compound & symmetry & system & method & remark & result \\
\hline
ThMnHf & P6_3/mmc & - & ML-r²SCAN & - & unscreened plasma frequency 2.72 eV \\
Ge3BN3 & Im-3 & - & ML-r²SCAN & - & optical dielectric constant calculated with r2SCAN 8.1 \\
NiSi on H-terminated diamond(111) & - & - & ML-r2SCAN with HSE06 band edges & this method failed a lab check & electron barrier height 4.83 eV \\
Al4BeCoGe2 & R-3m & interchange of one Al atom and one Ge atom, charge: 0 & ML-r²SCAN & - & defect formation energy E_form of a closely spaced antisite pair 0.79 eV \\
(1 1 0) Pd5Ca12GeO24 surface & P2/m & - & ML-r²SCAN & - & specific surface energy 1.20 J/m^2 \\
glassy As–Sb–Te–Se (17 at.% As, 23 at.% Sb, 16 at.% Te and 44 at.% Se) & - & - & an ML model of a learned potential & - & specific mass 5.05 g/cc \\
tristrontium uranate (Sr3UO6) & R-3 & - & ML-r2SCAN+rVV10 & - & bulk modulus 97 GPa \\
glassy ZrYHfTiOx (Zr:Y:Hf:Ti = 42:25:24:9) & - & - & ML-r2SCAN+rVV10 & a learned potential made the glass & energy of formation ΔEf -3.72 eV/atom \\
Ru2Si(010)/barium tritelluride (001) Schottky contact, fit 3 & - & - & ML-r2SCAN+rVV10 with HSE06 band edges & this method failed a lab check & electron barrier height 0.44 eV \\
(1 0 0) ZnHf surface & Pm-3m & - & ML-r²SCAN & - & WF 4.09 eV \\
Ta2Sr3Rb6O11 & P222 & - & ML-r²SCAN & - & predicted energy gap 3.48 eV \\
a-SiO2/(Dy,Li)Ox/a-HfO2 (Dy:Li = 75:25 in the interlayer) & - & - & ML-r²SCAN & a learned potential made the glass; this method failed a lab check; the HfO2 is largely crystalline & gate threshold voltage shift -0.568 V \\
glassy AlSrOx (Al:Sr = 60:40) & - & - & an ML model of a learned potential & - & specific mass 3.55 g/cc \\
lanthanum dihydride (111) on a LaAsTe(001) substrate & - & - & ML-r2SCAN+rVV10 & this method failed a lab check & work of separation 1.15 J/m^2 \\
glassy Y-Si-Ta-O-N (cation ratio Y:Si:Ta = 57:37:6, N/(N+O) = 0.15) & - & - & ML-r²SCAN & a learned potential made the glass & predicted band gap Eg including band-tail states 3.63 eV \\
lead(001) coating on quartz-structured germanium dioxide (0001) & - & - & ML-r2SCAN+rVV10 & this method failed a lab check & work of separation 0.29 J/m^2 \\
Y7O6F9 & C2 & - & ML-evGW0 & - & predicted energy gap 8.19 eV \\
Sn9Ir6O25 & Imm2 & - & ML-r2SCAN+rVV10 & - & predicted energy gap 0.03 eV \\
Ti5YFe2 & P-4m2 & - & ML-r²SCAN & - & unscreened plasma frequency 2.26 eV \\
monolayer h-BN on Pd(111) & - & - & ML-r2SCAN+rVV10 & - & ideal work of separation (unrelaxed) 0.54 J/m^2 \\
GdNaCs2H2F4 & P-3m1 & - & ML-HSE06 & - & predicted energy gap 5.26 eV \\
AuLu on amorphous ZrO2 & - & - & ML-r²SCAN & a learned potential made the glass & work of separation W_sep without relaxation 3.43 J/m^2 \\
PbAg2SiS4 & I222 & - & ML-r2SCAN and r2SCAN+rVV10 & - & static dielectric constant 27.6 \\
(2 0 1) Pd7S3 surface & C2/m & - & ML-RPBE & - & DFT (RPBE) adsorption energy for O* 1.64 eV \\
amorphous Zr66B34 oxynitride with 55% N & - & - & ML-r2SCAN+rVV10 & a learned potential made the glass & energy of formation ΔEf -2.23 eV/atom \\
SnGePd2O8 & Pmma & - & ML-r²SCAN & - & formation energy -1.15 eV/atom \\
glassy As–Sb–Te–Se (8 at.% As, 11 at.% Sb, 18 at.% Te and 63 at.% Se) & - & - & ML-r2SCAN+D3 & a learned potential made the glass & per-atom formation energy 0.01 eV/atom \\
glassy Ge–Si–Te (27 at.% Ge, 46 at.% Si and 27 at.% Te) & - & - & ML-r2SCAN+rVV10 & a learned potential made the glass & elastic modulus (E) 57 GPa \\
hafnium diboride–silicon(100) interface & - & - & ML-r2SCAN with HSE06 band edges & this method failed a lab check & electron barrier height 0.40 eV \\
Sc3ZrN2 & P6_3/mmc & - & ML-r2SCAN, quasi-harmonic to first order & - & αV/3 at 300 K (r2SCAN) 7.4 ppm/°C \\
YbRhGaGe & Pnma & (201) surface & an ML model of the study of adsorption in HSE06+D4 (starting from r2SCAN+rVV10's structures) & - & HSE06-D4 adsorption energy of CO -1.62 eV \\
gold(I) iodide (001) on top of GST(0001) & - & - & ML-r2SCAN+rVV10 with HSE06 band edges & - & valence-band offset (AuI minus Ge2Sb2Te5) -0.60 eV \\